Read every value below as a machine-learned estimate of what the stated method would give, not as a calculation or measurement. Some random noise has been added.

In estimated r2SCAN, the segregation energy per atom (most stable interface position minus a position inside the semiconductor) associated with one Cr atom in an interstitial position at the Si(001) face beneath a layer of Y5Sn3 (remark: an idealized interface) is -2.1 eV.
In the case of the Al_i defect located at the Si(001)/Ta2Si boundary (remark: an idealized interface), the interfacial segregation energy from estimated r2SCAN is -1.92 eV.
For reference, the estimated r2SCAN segregation energy per atom (most stable interface position minus a position inside the semiconductor) for the YGa6/Si(001) interface with one Ge atom in place of a host Si atom (remark: an idealized interface) is -0.3 eV.
For the bulk-to-interface segregation energy of Sn at a site normally held by Si at the YSb/SiGe(110) interface (remark: an idealized interface), estimated r2SCAN yields about -0.86 eV.
Using estimated r2SCAN, we find that the interfacial segregation energy (energy at the preferred interface site, taking the semiconductor interior as zero) for interstitial Zn at the interface that Ge(001) forms with LaS (remark: an idealized interface) is -2.1 eV.
Next is N at a site normally held by Si at the interface of Si(111) with an overlayer of Ti2In5 (remark: an idealized interface), where estimated r2SCAN puts the bulk-to-interface segregation energy at -3.29 eV.
In estimated r2SCAN, the solute segregation energy (energy with the dopant at its preferred interface site less that with it in the semiconductor) associated with the La5Si3 (relaxed from COD 1531377)/Ge(111) interface with the S_i defect (remark: an idealized interface) is -4.8 eV.
